Estimated by a model fitted to DFT

ZrTe₅(010) deposited on CoGa(110) by ML-r2SCAN+rVV10 => work of separation 0.9 J/m²